Estimated by a model fitted to DFT

{"compound": "GaN", "system": "Al–Br defect pair (AlGa–BrN)", "method": "ML-HSE06", "binding energy of the complex ((Al_Ga-Br_N) (q = 0) formed from Al_Ga (q = 0) + Br_N (q = 0), positive if bound) [eV]": 0.13}
{"compound": "C-type Y2O3", "system": "F–K defect pair (F_i–K_i)", "method": "ML-HSE06", "binding energy of the complex (neutral defects, positive if bound) [eV]": 4.77}
{"compound": "theta-Al2O3", "space_group": "C2/m", "system": "Ba on Al's site next to a vacancy of Al", "method": "estimated HSE06", "binding energy of the complex ((Ba_Al-Vac_Al) (q = -1) formed from Ba_Al (q = 0) + Vac_Al (q = -1), positive if bound) [eV]": 2.38}
{"compound": "4H-SiC", "system": "I–Ti defect pair (IC–TiSi)", "method": "surrogate HSE06", "binding energy of the complex ((I_C-Ti_Si) (q = 0) formed from I_C (q = 0) + Ti_Si (q = 0), positive if bound) [eV]": 1.4}
{"compound": "Si", "system": "Be–Na defect pair (Be_i–Na_i)", "method": "ML-predicted HSE06", "binding energy of the complex (Fermi energy at the conduction band edge, positive if bound) [eV]": 0.41}
{"compound": "2H-MoS2", "system": "Ga–vacancy defect pair (GaS–VS)", "method": "estimated HSE06", "binding energy of the complex ((Ga_S-Vac_S) (q = +1) formed from Ga_S (q = +1) + Vac_S (q = 0), positive if bound) [eV]": 0.65}
{"compound": "HfZrO4", "space_group": "Pc", "system": "B on Zr's site next to O on Zr's site, an ordered alloy", "method": "ML-predicted HSE06", "binding energy of the complex ((B_Zr-O_Zr) (q = 0) formed from B_Zr (q = -1) + O_Zr (q = +1), positive if bound) [eV]": 1.18}
{"compound": "bixbyite In2O3", "space_group": "Ia-3, no. 206", "system": "Zn–Co defect pair (Zn_In–Co_i)", "method": "estimated HSE06", "binding energy of the complex ((Zn_In-Co_i) (q = +2) formed from Zn_In (q = 0) + Co_i (q = +2), positive if bound) [eV]": 1.73}
{"compound": "α-quartz SiO2", "space_group": "P3221", "system": "Fe on Si's site next to Hf on Si's site", "method": "surrogate HSE06", "binding energy of the complex ((Fe_Si-Hf_Si) (q = -1) formed from Fe_Si (q = -1) + Hf_Si (q = 0), positive if bound) [eV]": -0.01}
{"compound": "monoclinic HfO2", "space_group": "P21/c, no. 14", "system": "Cu–H defect pair (Cu_i–H_i)", "method": "ML-estimated HSE06", "binding energy of the complex ((Cu_i-H_i) (q = +3) formed from Cu_i (q = +2) + H_i (q = +1), positive if bound) [eV]": -0.32}
{"compound": "AlN", "system": "Nb–Be defect pair (Nb_Al–Be_i)", "method": "ML-HSE06", "binding energy of the complex (neutral defects, positive if bound) [eV]": 1.23}
{"compound": "beta-Ga2O3", "space_group": "C2/m", "system": "As on Ga's site next to Si on Ga's site", "method": "ML-HSE06", "binding energy of the complex ((As_Ga-Si_Ga) (q = +3) formed from As_Ga (q = +2) + Si_Ga (q = +1), positive if bound) [eV]": -0.57}
{"compound": "InGaZnO4", "space_group": "P2/m, no. 10", "system": "Mg–Ga defect pair (Mg_Zn–Ga_i), ordered arrangement of the alloy atoms", "method": "ML-HSE06", "binding energy of the complex (Fermi energy at mid-gap, positive if bound) [eV]": 0.3}
{"compound": "h-BN", "space_group": "P63/mmc, no. 194", "system": "Ga–vacancy defect pair (GaB–VB)", "method": "estimated HSE06", "binding energy of the complex ((Ga_B-Vac_B) (q = 0) formed from Ga_B (q = 0) + Vac_B (q = 0), positive if bound) [eV]": 2.2}
{"compound": "ZrSiO4", "space_group": "I41/amd", "system": "Be on Si's site next to Y on Si's site", "method": "ML-HSE06", "binding energy of the complex ((Be_Si-Y_Si) (q = -1) formed from Be_Si (q = 0) + Y_Si (q = -1), positive if bound) [eV]": 1.19}
{"compound": "β-Si3N4", "system": "N–Zn defect pair (NSi–ZnSi)", "method": "surrogate HSE06", "binding energy of the complex ((N_Si-Zn_Si) (q = +1) formed from N_Si (q = +1) + Zn_Si (q = 0), positive if bound) [eV]": 1.51}